Within ML-r2SCAN, CsLiN2H4S2O6 (P-1) is found to have an estimated bandgap of 6.24 eV.

Within ML-DD-RSH-CAM, an Y atom occupying a Sr lattice site (Y_Sr) in strontium nitrate (Pa-3) (remark: further charges may be stable) is found to have a charge-state transition level (0/−) referenced to the VBM of 7.54 eV.